A fitted model's guesses for possibly hypothetical materials:

ML-r2SCAN run on ThFeB₄ in Pbam finished: Drude plasma energy ħΩ_p = 2.39 eV
ML-r2SCAN run on Mg₈RhIn₂ in Immm finished: Drude plasma energy ħΩ_p = 4.96 eV
ML-r2SCAN run on Hf₉Ni₁₄P₁₄ in P-3m1 finished: Drude plasma energy ħΩ_p = 2.18 eV
ML-r2SCAN run on La₁₀Cu₉Ag₆S₅ in Fmmm finished: Drude plasma energy ħΩ_p = 2.57 eV
ML-r2SCAN run on Ca₂RuSe₂S₂ in P1 finished: Drude plasma energy ħΩ_p = 1.32 eV
ML-r2SCAN run on EuNiPb₂ in Cmcm finished: Drude plasma energy ħΩ_p = 3.16 eV
ML-r2SCAN run on Mn₈VZn₁₅Cr₃Co₅ in P1 finished: Drude plasma energy ħΩ_p = 2.41 eV
ML-r2SCAN run on SrCoBiF₂ in I4mm finished: Drude plasma energy ħΩ_p = 3.46 eV